ML-r2SCAN+rVV10 predicts that the K_Ca–Ca_K double antisite in CdCaK₂As₂ (space group P4̄m2, no. 115) (charge: 0) has a formation energy of a close antisite pair of 1.06 eV.